# Surrogate-model predictions for materials that may not exist (not first-principles results)

Be1 N2 Th1 in P3m1, #156; ML-HSE; estimated bandgap energy 2.96 eV
Mo₃Si on top of InGaP₂ (110); ML-r²SCAN; interfacial energy σ 1.31 J m-2
amorphous Zn₀.₇₉Sn₀.₁₄Ga₀.₀₇O₁.₁₇₅; ML-r2SCAN+rVV10 (remark: a learned potential made the glass); mass density (ρ) 5.78 g/cm3
Cd2 O7 Ta2 in C2/m, #12, Cd vacancy diffusion, ion charge: 2, path: the easiest; ML-r2SCAN on a learned potential's paths; migration barrier 1.02 eV
Ac2AlCuNCl7 in C2/m; ML-r²SCAN; static εr 9.2
amorphous SiO2/HfO2 with an oxide layer of 75% Tl and 25% Nb; ML-r²SCAN (remark: a learned potential made the glass; this method failed a lab check; the HfO2 is largely crystalline); gate threshold voltage shift -0.978 V
La2CuAu3 in Pmm2; ML-r²SCAN; ΔHf -0.73 eV per atom
Ba1 O5 Ti2 in Pnma, #62, C(O); ML-r2SCAN with HSE06 band edges (remark: further charges may be stable); (0/-1) CTL above the VBM 2.91 eV
Al2 O10 Sb1 Sr2 V1 in Pm, #6; ML-r²SCAN; optical dielectric constant 3.46
Al3 Os2 in P-3m1, #164; ML-r²SCAN; ΔHf -0.34 eV per atom
Ge1 Rh1 Te1 in P2₁, #4, (001) surface; ML-RPBE; ΔE_H (RPBE) -0.11 eV
tetragonal VNi₃ (112) on top of cubic InP (110); ML-r2SCAN+rVV10 with HSE06 band edges (remark: this method failed a lab check); barrier height ΦBn 0.18 eV
InAs₀.₁₈₇₅P₀.₇₅Sb₀.₀₆₂₅/In₀.₅Ga₀.₅As, pseudomorphic on InAs(001); ML-HSE06 + spin-orbit coupling (remark: this method failed a lab check); Ec(In₀.₅Ga₀.₅As) - Ec(InAs₀.₁₈₇₅P₀.₇₅Sb₀.₀₆₂₅) -0.23 eV
amorphous Sb4Te68S28; ML-r2SCAN+rVV10 (remark: a learned potential made the glass); tensile modulus 18.3 GPa
Dy1 Ge1 Mg1 in P-62m, #189; ML-r²SCAN; bulk resistivity at room temperature 64 μΩ·cm
amorphous B₁₃W₆₆Zr₂₁; ML-r²SCAN (remark: a learned potential made the glass); mass density (ρ) 14.43 g/cm3